Machine-learning estimates, not calculations

Crystal; Space group; Case; Theory; Remark; Result
hafnon (HfSiO₄); -; carbon-niobium pair (C(Hf)–Nb(Hf)); ML-predicted HSE06; shallow levels aren't counted; transition level above valence band (0/-1) 4.4 eV
Si; Fd3̄m, #227; chromium interstitial migration, diamond-cubic, q=+3; ML-predicted r²SCAN; -; migration barrier 1.21 eV
Ge; Fd3̄m, #227; chlorine interstitial migration, diamond-cubic, q=-1; ML-r²SCAN; -; migration barrier 1.16 eV
BN; F-43m; In on B's site next to Sr on B's site; ML-predicted HSE06; -; binding energy (positive if they attract) (In_B(0) + Sr_B(-1) → In_B–Sr_B(-1)) -0.04 eV
ordered Hf₀.₅Zr₀.₅O₂; Pc, #7; arsenic-carbon pair (As(O)–C(Zr)), ordered alloy phase; ML-predicted HSE06; shallow levels aren't counted; transition level above valence band (+1/-1) 2.73 eV
GaSb; F4̄3m, #216; palladium interstitial migration, zinc-blende, q=0; surrogate HSE06; -; migration barrier 0.25 eV
SnO₂; P4₂/mnm, #136; vacancy-mediated beryllium diffusion on the tin sublattice, rutile, q=-6; estimated r²SCAN; -; migration barrier 1.84 eV
cubic diamond (C); -; tellurium-potassium pair (Te(C)–Kᵢ); estimated HSE06; -; binding energy (positive if they attract) (Te_C(0) + K_i(+1) + 2 e⁻ → Te_C–K_i(-1)) 1.54 eV
monoclinic HfO₂; P2₁/c, #14; copper-hydrogen pair (Cu(Hf)–Hᵢ); ML-HSE06; -; binding energy (positive if they attract) (Fermi level at mid-gap) 1.4 eV
ZnSe; F4̄3m, #216; beryllium interstitial migration, zinc-blende, q=0; ML-predicted r²SCAN; -; migration barrier 0.73 eV
zinc-blende InP; F-43m; Cl on P's site next to Mg on In's site; ML-estimated HSE06; -; binding energy (positive if they attract) (Cl_P(+2) + Mg_In(-1) → Cl_P–Mg_In(+1)) 1.02 eV
C-type Y₂O₃; -; beryllium-vacancy pair (Be(Y)–v(O)); estimated HSE06; shallow levels aren't counted; transition level above valence band (-1/-3) 5.45 eV
alpha-quartz SiO₂; P3₂21, #154; gallium-tin pair (Ga(Si)–Sn(Si)); ML-predicted HSE06; -; binding energy (positive if they attract) (Ga_Si(-1) + Sn_Si(0) → Ga_Si–Sn_Si(-1)) -0.05 eV
ZnTe; F-43m; Si migration by the vacancy mechanism, zinc-blende, on Te's site, paired with a vacancy of Te, charge -2; ML-predicted r²SCAN; -; migration barrier 2.05 eV
4H-SiC; -; phosphorus-platinum pair (P(C)–Pt(Si)); surrogate HSE06; -; binding energy (positive if they attract) (between neutral defects) 2.77 eV
bixbyite In₂O₃; -; phosphorus-silicon pair (P(In)–Si(O)); surrogate HSE06; shallow levels aren't counted; transition level above valence band (+1/0) 2.32 eV